Machine-learning estimates, not calculations

According to estimated r2SCAN+rVV10, cubic LiBr(110) on a tetragonal PbTiO₃(100) substrate has a work of separation of 0.7 J/m². According to estimated r2SCAN+rVV10, cubic ScB₁₂(110) on a rhombohedral BiAlO₃(112̄0) substrate (remark: this method failed a lab check: work of separation) has a work of separation of 2.8 J/m². At the estimated r2SCAN+rVV10 level, cubic Mg₃NF₃(100) on a tetragonal CdSnAs₂(100) substrate shows a work of separation of 0.5 J/m². At the estimated r2SCAN+rVV10 level, cubic Pt(111) on a rhombohedral Ti₅Al₂C₃(0001) substrate shows a work of separation of 6.1 J/m². At the estimated r2SCAN+rVV10 level, cubic Cs₂TeCl₆(110) on a cubic Na₃OCl(110) substrate shows a work of separation of 0.2 J/m². According to estimated r2SCAN+rVV10, tetragonal Ta₅Ge₃(110) on an orthorhombic TiGe₂(010) substrate has a work of separation of 3.4 J/m². According to estimated r2SCAN+rVV10, P6/mmm YGa2(11-20) on Fm-3m Au(100) has a work of separation of 2.6 J/m². At the estimated r2SCAN+rVV10 level, R-3m KNdTe2(10-11) on Pc Ag2ZnSiO4(010) shows a work of separation of 0.8 J/m². At the estimated r2SCAN+rVV10 level, Pm-3m VTc(100) on P3221 SiO2(10-11) (remark: this method failed a lab check: work of separation) shows a work of separation of 3 J/m². At the estimated r2SCAN+rVV10 level, Pm-3m SrTl(110) on I-42d ZnSnP2(101) (remark: this method failed a lab check: work of separation) shows a work of separation of 1.4 J/m². According to estimated r2SCAN+rVV10, orthorhombic Ru₂Si(001) on a cubic ScSe(100) substrate has a work of separation of 2.6 J/m². At the estimated r2SCAN+rVV10 level, Na(110) on a Si-terminated Mo₃Si(110) substrate (remark: this method has passed no lab check, and failed one on pairs that react) shows a work of separation of 1.4 J/m². At the estimated r2SCAN+rVV10 level, hexagonal NdGa₂(101̄2) on a tetragonal TiAlN₂(001) [rock salt (100)] substrate shows a work of separation of 1.9 J/m². According to estimated r2SCAN+rVV10, cubic Co₂MnGe(110) on a hexagonal YSi₂(101̄0) substrate has a work of separation of 3.1 J/m². According to estimated r2SCAN+rVV10, P63/mcm Zr5Si3(0001) on R3m InSe(0001) (remark: this method failed a lab check: work of separation) has a work of separation of 2.2 J/m². According to estimated r2SCAN+rVV10, Ta(110) on O-ended PtCoO2(0001) (delafossite structure) (remark: this method has passed no lab check, and failed one on pairs that react) has a work of separation of 5.2 J/m². At the estimated r2SCAN+rVV10 level, orthorhombic VB(010) on a tetragonal Ni₃P(100) substrate shows a work of separation of 5 J/m². At the estimated r2SCAN+rVV10 level, NiAl(110) on ZrSi(210) (FeB structure) (remark: this method has passed no lab check, and failed one on pairs that react) shows a work of separation of 2.8 J/m². According to estimated r2SCAN+rVV10, cubic TiRe(110) on a hexagonal Mo₂GaC(0001) substrate has a work of separation of 5.9 J/m². According to estimated r2SCAN+rVV10, hexagonal HfB₂(0001) on a rhombohedral KNO₃(112̄0) substrate (remark: this method failed a lab check: work of separation) has a work of separation of 4.8 J/m². According to estimated r2SCAN+rVV10, orthorhombic Pd₃B(001) on an orthorhombic YGe(010) substrate has a work of separation of 2.7 J/m². At the estimated r2SCAN+rVV10 level, tetragonal NbAs(001) on a cubic SiC₂N₄(100) substrate (remark: this method failed a lab check: work of separation) shows a work of separation of 2.7 J/m². At the estimated r2SCAN+rVV10 level, cubic LuMg(110) on a cubic LaRh₂(100) substrate shows a work of separation of 3.3 J/m². At the estimated r2SCAN+rVV10 level, P63/m Nb3S4(10-10) on P6/mmm LaZn5(10-10) shows a work of separation of 1.6 J/m².